Estimated by a model fitted to DFT

{"formula": "polar orthorhombic HfO2", "sg": "Pca2_1", "case": "substitutional lutetium impurity at the hafnium site neighboring an oxygen monovacancy (Lu(Hf)–V(O))", "xc": "estimated HSE", "binding energy (energy cost of separating the pair) for (Lu(Hf)–V(O))^• from Lu(Hf)′ + V(O)^•• [eV]": 0.72}
{"formula": "4H-SiC", "case": "substitutional magnesium impurity at the silicon site neighboring a substitutional sulfur impurity at the carbon site (Mg(Si)–S(C))", "xc": "estimated HSE", "binding energy (energy cost of separating the pair) for neutral pair from neutral constituents [eV]": 6.18}